## Sr2InGeS5 in Cmc2_1, no. 36
ML-r2SCAN results
Young modulus: 62 GPa

## MgZnGe5S16 in P2_13, no. 198
ML-r2SCAN+rVV10 results
Young modulus: 37.1 GPa